# A fitted model's guesses for materials that may not exist (not calculations)

La2BiV3O12 (C2/c, No. 15) | ML-r²SCAN | shear modulus: 39 GPa
Ca9LaAl2Pt12Pb12 (Pc, No. 7) | ML-r²SCAN | shear modulus: 27 GPa